palladium(110)–ML hafnium diselenide interface; ML-r2SCAN+rVV10 with HSE06 band edges (remark: this method failed a lab check); electron barrier: 0.40 eV